Machine-learning estimates for possibly hypothetical materials

Calculations on ferroelectric orthorhombic HfO2(100) with an In2O3(100) overlayer with ML-r2SCAN+rVV10 (remark: this method failed a lab check) yield a work of separation of 1.7 J/m². Calculations on MgWO4(010) with an YF3(010) overlayer with ML-r2SCAN+rVV10 (remark: this method failed a lab check) yield a work of separation of 0.7 J/m². With ML-r2SCAN+rVV10, we obtain for TiAlN2(001) [rock salt (100)] with a NbSe2(0001) overlayer (remark: this method failed a lab check) a work of separation of 2.0 J/m². With ML-r2SCAN+rVV10, we obtain for β-Co(111) with a Pt3Si(110) overlayer (remark: this method failed a lab check) a work of separation of 4.1 J/m². Calculations on Co2MnGe(110) with a Hf(10-10) overlayer with ML-r2SCAN+rVV10 (remark: this method failed a lab check) yield a work of separation of 4.1 J/m². Calculations on Fm-3m Pt(111) on F-43m HoNiSb(110), fit 2 with ML-r2SCAN+rVV10 (remark: this method failed a lab check) yield a work of separation of 3.5 J/m². Calculations on Fm-3m Rh(100) on P21/c ZrO2(110) with ML-r2SCAN+rVV10 (remark: this method failed a lab check) yield a work of separation of 1.8 J/m². Calculations on NbTe3(001) [P2_1/m] with a Gd3NbO7(100) overlayer with ML-r2SCAN+rVV10 (remark: this method failed a lab check) yield a work of separation of 0.8 J/m². Calculations on Cu2ZnSiTe4(110) with a MgNb2O6(010) overlayer with ML-r2SCAN+rVV10 (remark: this method failed a lab check) yield a work of separation of 0.5 J/m². With ML-r2SCAN+rVV10, we obtain for PrB6(111) with a FeP2(101) overlayer (remark: this method failed a lab check) a work of separation of 2.3 J/m². Calculations on R-3m RbLaSe2(11-20) on Pmc21 AlGaN2(010) [wurtzite (10-10)] with ML-r2SCAN+rVV10 (remark: this method failed a lab check) yield a work of separation of 0.9 J/m². With ML-r2SCAN+rVV10, we obtain for Pm-3n V3Sb(110) on Pm-3m LaSn3(100) (remark: this method failed a lab check) a work of separation of 3.7 J/m². With ML-r2SCAN+rVV10, we obtain for TiAlN2(001) [rock salt (100)] with a ZrRu(110) overlayer (remark: this method failed a lab check) a work of separation of 3.0 J/m². Calculations on Ti2O3(01-12) with a BaAg2(112) overlayer with ML-r2SCAN+rVV10 (remark: this method failed a lab check) yield a work of separation of 1.1 J/m². With ML-r2SCAN+rVV10, we obtain for I4/mmm MoSi2(001) on I-43m Ca4Al6O13(100) (remark: this method failed a lab check) a work of separation of 0.8 J/m². With ML-r2SCAN+rVV10, we obtain for Pnma Ni3B(011) on I-42m Cu2HgSiTe4(110) (remark: this method failed a lab check) a work of separation of 2.2 J/m².